Estimates for ideal, clean interfaces

We ran ML-r²SCAN+rVV10 on the Bi2O2Se(103) (I4/mmm)/BaTi2O5(001) (C2) interface and found that its W_sep is 0.82 J/m².
When the Ni2Si(001) (Pnma)/CsAuCl3(001) (I4/mmm) interface is calculated with ML-r²SCAN+rVV10 (remark: this method failed a lab check: work of separation), the W_sep is 0.48 J/m².
We ran ML-r²SCAN+rVV10 on the TaTe4(110) (P4/mcc)/TiGa3(001) (I4/mmm) interface and found that its W_sep is 1.15 J/m².
We ran ML-r²SCAN+rVV10 on P42/mnm MoO2(001) on Pm-3m LiTl(100) and found that its W_sep is 1.86 J/m².
We ran ML-r²SCAN+rVV10 on I-43d Cu15Si4(100) on Fm-3m NaF(100) (remark: this method failed a lab check: work of separation) and found that its W_sep is 0.5 J/m².
We ran ML-r²SCAN+rVV10 on the NbSe3(001) (P21/m)/ZrTe3(001) (P21/m) interface and found that its W_sep is 0.32 J/m².
We ran ML-r²SCAN+rVV10 on the ZrB2(11-20) (P6/mmm)/In(001) (I4/mmm) interface and found that its W_sep is 2.02 J/m².
When the PtTe(0001) (R-3m)/Ag3AsS4(010) (Pmn21) interface is calculated with ML-r²SCAN+rVV10 (remark: this method failed a lab check: work of separation), the W_sep is 0.44 J/m².
We ran ML-r²SCAN+rVV10 on I4/mcm Zr2Ni(211) on P42/mnm RuO2(100) and found that its W_sep is 6.26 J/m².
When P4/nmm TaMoN(001) on F-43m GaSb(110) is calculated with ML-r²SCAN+rVV10 (remark: this method failed a lab check: work of separation), the W_sep is 0.93 J/m².
When the Na(110)–SiO2(110) (rutile structure) interface is calculated with ML-r²SCAN+rVV10 (remark: this method failed a lab check: a work of adhesion's change between two substrates), the W_sep is 0.97 J/m².
When the TiSi(210) (Pnma)/TiRu(100) (Pm-3m) interface is calculated with ML-r²SCAN+rVV10, the W_sep is 4.05 J/m².
When the Mo(110) (Im-3m)/IrSi(011) (Pnma) interface is calculated with ML-r²SCAN+rVV10, the W_sep is 4.2 J/m².
When the Sb(01-15) (R-3m)/Ti2O(0001) (P-3m1) interface is calculated with ML-r²SCAN+rVV10, the W_sep is 2.68 J/m².
We ran ML-r²SCAN+rVV10 on P4/mbm YB4(100) on P-3m1 PdTe2(0001) and found that its W_sep is 1.99 J/m².
We ran ML-r²SCAN+rVV10 on the SrGa4(112) (I4/mmm)/BaAg2(112) (Imma) interface and found that its W_sep is 1.38 J/m².
When F-43m ThNiSn(110) on F-43m InSb(110) is calculated with ML-r²SCAN+rVV10, the W_sep is 1.81 J/m².
We ran ML-r²SCAN+rVV10 on the Ta2GaC(0001) (P63/mmc)/TbHg(100) (Pm-3m) interface and found that its W_sep is 3.46 J/m².
When the Ag(001)–Mo-ended SrMoO3(001) (cubic perovskite type) interface is calculated with ML-r²SCAN+rVV10 (remark: this method has passed no lab check, and failed one on pairs that react), the W_sep is 1.27 J/m².
When the Ho(10-10) (P63/mmc)/CaAgP(10-10) (P-62m) interface is calculated with ML-r²SCAN+rVV10 (remark: this method failed a lab check: work of separation), the W_sep is 2.64 J/m².
When the NdPt2(100) (Fd-3m)/Tm(10-10) (P63/mmc) interface is calculated with ML-r²SCAN+rVV10, the W_sep is 3.76 J/m².
We ran ML-r²SCAN+rVV10 on Fm-3m Cu(100) on P6/mmm ZrB2(10-11) and found that its W_sep is 3.26 J/m².
When the Ba(110)–VC(001) (rock salt type) interface is calculated with ML-r²SCAN+rVV10 (remark: this method has passed no lab check, and failed one on pairs that react), the W_sep is 1.61 J/m².
When the TiTe2(0001) (P-3m1)/ZnO(10-10) (P63mc) interface is calculated with ML-r²SCAN+rVV10 (remark: this method failed a lab check: work of separation), the W_sep is 0.48 J/m².
When Fm-3m ScSb(100) on I4/mcm RbN3(001) is calculated with ML-r²SCAN+rVV10 (remark: this method failed a lab check: work of separation), the W_sep is 0.49 J/m².
When the SrCl2(111) (Fm-3m)/TmNiSb(110) (F-43m) interface is calculated with ML-r²SCAN+rVV10, the W_sep is 0.65 J/m².
When I-43d Y2C3(110) on Pa-3 CuS2(110) is calculated with ML-r²SCAN+rVV10, the W_sep is 3.25 J/m².
We ran ML-r²SCAN+rVV10 on the TiSi(110) (Pnma)/Ca2Nb2O7(110) (Fd-3m) interface (remark: this method failed a lab check: work of separation) and found that its W_sep is 1.08 J/m².
When the YGa2(0001) (P6/mmm)/W2B(101) (I4/mcm) interface is calculated with ML-r²SCAN+rVV10, the W_sep is 3.44 J/m².
We ran ML-r²SCAN+rVV10 on Fd-3m ZrMo2(111) on F-43m GaP(110) (remark: this method failed a lab check: work of separation) and found that its W_sep is 3.2 J/m².
We ran ML-r²SCAN+rVV10 on Pt3Sn(111) on Ti-ended CaTiO3(010) (orthorhombic perovskite structure) (remark: this method failed a lab check: a work of adhesion's change between two substrates) and found that its W_sep is 1.27 J/m².
We ran ML-r²SCAN+rVV10 on the LaCuO3(01-12) (R-3c)/AgScSe2(10-14) (P-3m1) interface (remark: this method failed a lab check: work of separation) and found that its W_sep is 1.92 J/m².